However they are worded, all statements below give machine-learned estimates of the named method's results, not calculations or measurements. Some random noise has been added.

Question: For B at an interstitial site and the Mn_i defect on neighbouring sites in Ge, what is the binding energy (neutral pair relative to its separate neutral parts, positive if bound) in ML-estimated HSE06? Answer: 2.26 eV.
For reference, the ML-estimated HSE06 binding energy for a substitutional Sr atom as a nearest neighbour of substitutional Se in Ge (Fd-3m) (remark: all defects neutral) is about 2.7 eV.
The value we adopt for the ML-estimated HSE06 binding energy (drop in energy from two distant neutral defects to one neutral pair) of the nearest-neighbour pair of a single Ru atom replacing Ge and the Zr_Ge substitutional defect in germanium is 1.2 eV.
Within ML-estimated HSE06, the sequential binding energy (energy with which the preformed neutral cluster holds one further neutral interstitial) for the complex formed when a single Fe interstitial joins the vacancy-dopant cluster Mg4V in Si (Fd-3m) comes to 2.4 eV.
The predicted neutral-state binding energy for a monovacancy and the Ti_Ge substitutional defect on neighbouring sites in Ge, using ML-estimated HSE06, is 2.08 eV.
The ML-estimated HSE06 prediction for the sequential binding energy (energy with which the preformed neutral cluster holds one further neutral interstitial) of a cluster of two As substituted next to a vacancy in germanium with the Zr interstitial attached is 2.7 eV.
If you need the neutral complex binding energy for a single vanadium interstitial immediately neighbouring an interstitial Cr atom in SiGe, ordered as zinc blende (the real alloy is random), ML-estimated HSE06 gives about 0.9 eV.
Result for one Nb atom in place of a host Ge atom with substitutional Y on the Ge site as its nearest neighbour in Ge (Fd-3m) (remark: all defects neutral), ML-estimated HSE06 level, pairwise binding energy: 2.8 eV.
At the ML-estimated HSE06 level, the association energy (energy released on pairing, with all species neutral) for the Ni-on-Ge substitution paired with substitutional Cr on the Si site at nearest-neighbour distance in SiGe (F-43m) is 0.65 eV.
Checked the ML-estimated HSE06 association energy (energy released on pairing, with all species neutral) for substitutional Pt on the Ge site and Fe at an interstitial site on neighbouring sites in SiGe, ordered as zinc blende (the real alloy is random) and got 1.3 eV.
Q: What is the ML-estimated HSE06 defect binding energy (pair and separate parts all uncharged, positive means bound) for Si (Fd-3m) containing one Ga atom in place of a host Si atom and interstitial B as nearest neighbours? A: about 1.5 eV.
According to ML-estimated HSE06, the neutral-pair binding energy for germanium containing Co on the Ge sublattice and a substitutional Pt atom as nearest neighbours equals about 0.2 eV.
Note that the ML-estimated HSE06 neutral-state binding energy for the first-neighbour pair formed by substitutional Fe on the Ge site and the N interstitial in germanium is 1.61 eV.
With the ML-estimated HSE06 functional, the neutral binding energy (referenced to the two isolated neutral defects, positive if pairing is favoured) for the first-neighbour pair formed by one Cl atom in an interstitial position and the Ag_i defect in germanium works out to 1.01 eV.
The ML-estimated HSE06 prediction for the neutral binding energy (referenced to the two isolated neutral defects, positive if pairing is favoured) of Bi at a site normally held by Si and a single Mo atom replacing Si on neighbouring sites in silicon is about 1.8 eV.
The interstitial detachment energy (cost of moving the added interstitial far from the cluster, all species neutral) for an extra Cr atom between lattice sites held at a vacancy with two As on neighbouring lattice sites in silicon, according to ML-estimated HSE06, is 2.51 eV.
Within the ML-estimated HSE06 approximation, the stepwise interstitial binding energy for the S_i defect bound to a single Mg3V defect in germanium (remark: all defects neutral) takes the value 4.6 eV.
